Properties predicted by machine learning for real and hypothetical materials (not first-principles results)

[ML-HSE] BaCaOsO6 (space group No. 149): estimated band-gap energy = 2.40 eV